Please note that all values here are machine-learned estimates of the indicated method's results, not actual calculations or measurements. Some random noise has been added.

The segregation energy per dopant atom that surrogate r2SCAN assigns to an extra Pd atom between lattice sites at the Si(111) face beneath a layer of Mo3Ga (remark: an idealized interface) is about -2.2 eV.
Surrogate r2SCAN+rVV10 puts the work of separation for TaSi2(11-21) (C40 structure) coated with Pb(001), with a sheet density of 1.2e15 Zr atoms per cm² at the boundary (remark: this method has passed no lab check, and failed one on pairs that react) at about 2.2 J/m2.
Surrogate HSE06 | germanium containing interstitial Ag attached to a complex of one vacancy and one P on adjoining lattice sites (remark: all defects neutral) | binding energy of the added interstitial | 3.7 eV
For germanium containing the Ni interstitial attached to a dopant-vacancy complex of composition Sn2V, we find the surrogate HSE06 interstitial trapping energy (energy before capture minus energy after, neutral charge states throughout) to be 2.5 eV.
For the pair binding energy of Fe at a site normally held by Si paired with an extra Li atom between lattice sites at nearest-neighbour distance in silicon (remark: all defects neutral), surrogate HSE06 yields 1.8 eV.
Surrogate r2SCAN+rVV10 | Si3N4(10-10) (β-silicon nitride structure) covered first with 0.21 ML of B and then with Al(111) (remark: this method failed its lab check) | relaxed work of separation (impurity left on the energetically preferred surface) | about 2.6 J/m2
Surrogate r2SCAN separation energy per unit area (after relaxation, impurity kept on the side that minimizes the energy) for WB(112) (α-MoB structure) covered first with Cl impurities at 2.6e14 cm⁻² and then with Ag(111) (remark: not checked against measurements): 0.9 J/m2.
If surrogate r2SCAN is used for substitutional Sb in the interfacial region of Yb/Ge(110) (remark: an idealized interface), the resulting bulk-to-interface transfer energy (dopant energy at the best interface site minus that in the semiconductor) is -1.9 eV.
The surrogate r2SCAN interfacial segregation energy (energy at the preferred interface site, taking the semiconductor interior as zero) for a single Cu interstitial at the buried interface of TiSe (relaxed from COD 1538229)-covered Si(001) (remark: an idealized interface) is about -1.0 eV.
Here the solute segregation energy (energy with the dopant at its preferred interface site less that with it in the semiconductor) for substitutional Sb at the boundary between SiGe(001) and a film of amorphous Si0.6Ca0.4O1.16N0.29 (remark: an idealized interface; a learned potential made the glass) is given by surrogate r2SCAN as -0.23 eV.
If you need the film-substrate work of separation (including relaxation, with the impurity remaining on the surface where it is more stable) for W2C(101) (ζ-Fe2N structure) covered first with 1.3e15 Cl atoms per square centimetre and then with Tl(0001) (remark: this method has passed no lab check, and failed one on pairs that react), surrogate r2SCAN+rVV10 gives about 1.61 J/m2.
What does surrogate r2SCAN give for the dopant segregation energy of the LaSi/Ge(110) heterointerface hosting a single Sb atom replacing Ge (remark: an idealized interface)? -1.5 eV.
